CaCSi$_3$O$_9$ in P-6c2, No. 188 | ML-r2SCAN | largest squared electromechanical coupling coefficient for thickness vibration 0.21 %